formula & functional & result \\
\hline
HfS$_{2}$(0001) with a hexagonal Si$_{3}$N$_{4}$(10-10) overlayer & ML-r²SCAN+rVV10 with HSE06 band edges & valence band offset ΔE$_{v}$ (positive if lower in HfS$_{2}$) 0.18 eV \\
P-4m2 Si3Ge(210) [diamond structure (310)] on R-3c Al2O3(01-12) & ML-r²SCAN+rVV10 with HSE06 band edges & valence band offset ΔE$_{v}$ (positive if lower in Al$_{2}$O$_{3}$) 4.70 eV \\
Sr$_{2}$Si(100) with a BeO$_{2}$H$_{2}$(001) overlayer & ML-r²SCAN+rVV10 with HSE06 band edges & valence band offset ΔE$_{v}$ (positive if lower in Sr$_{2}$Si) -5.92 eV \\
InS(101) with a K$_{3}$Bi(10-11) overlayer & ML-r²SCAN+rVV10 with HSE06 band edges & valence band offset ΔE$_{v}$ (positive if lower in InS) 1.16 eV \\
LaOF(100) with a ZnSe(110) overlayer, fit 3 & ML-r²SCAN+rVV10 with HSE06 band edges & valence band offset ΔE$_{v}$ (positive if lower in LaOF) 2.28 eV \\
F-43m GaSb(100) on I-4 Cu2ZnSnS4(100), fit 2 & ML-r²SCAN+rVV10 with HSE06 band edges & valence band offset ΔE$_{v}$ (positive if lower in Cu$_{2}$ZnSnS$_{4}$) 0.74 eV \\
C2/m Sc2Si2O7(010) on Pbam PbZrO3(100), fit 3 & ML-r²SCAN+rVV10 with HSE06 band edges & valence band offset ΔE$_{v}$ (positive if lower in PbZrO$_{3}$) -1.89 eV \\
R-3m Bi2Se3(0001) on F-43m InP(111)B, fit 3 & ML-r²SCAN+rVV10 with HSE06 band edges & valence band offset ΔE$_{v}$ (positive if lower in InP) -0.84 eV \\
CaMg$_{2}$N$_{2}$(10-11) with a RbAlF$_{4}$(100) overlayer, fit 3 & ML-r²SCAN+rVV10 with HSE06 band edges & valence band offset ΔE$_{v}$ (positive if lower in CaMg$_{2}$N$_{2}$) -6.37 eV \\
Fm-3m BaF2(111) on F-43m AlAs(110), fit 2 & ML-r²SCAN+rVV10 with HSE06 band edges & valence band offset ΔE$_{v}$ (positive if lower in AlAs) -5.48 eV \\
rhombohedral InSe(0001) with a ZnTe(111)B overlayer & ML-r²SCAN+rVV10 with HSE06 band edges & valence band offset ΔE$_{v}$ (positive if lower in InSe) 1.16 eV \\
Fm-3m CeO2(111) on Ia-3d Y3Al5O12(100), fit 3 & ML-r²SCAN+rVV10 with HSE06 band edges & valence band offset ΔE$_{v}$ (positive if lower in Y$_{3}$Al$_{5}$O$_{12}$) 0.32 eV \\
R-3m RbYS2(10-14) on Fm-3m GeTe(100) & ML-r²SCAN+rVV10 with HSE06 band edges & valence band offset ΔE$_{v}$ (positive if lower in GeTe) -2.12 eV \\
CuGaS$_{2}$(110) with a MgSiAs$_{2}$(101) overlayer & ML-r²SCAN+rVV10 with HSE06 band edges & valence band offset ΔE$_{v}$ (positive if lower in CuGaS$_{2}$) 0.41 eV \\
MgAl$_{2}$C$_{2}$(0001) with a rhombohedral CuAlO$_{2}$(01-12) overlayer & ML-r²SCAN+rVV10 with HSE06 band edges & valence band offset ΔE$_{v}$ (positive if lower in MgAl$_{2}$C$_{2}$) -1.58 eV \\
Ge(111) with a ZnSb(100) overlayer & ML-r²SCAN+rVV10 with HSE06 band edges & valence band offset ΔE$_{v}$ (positive if lower in Ge) -0.18 eV \\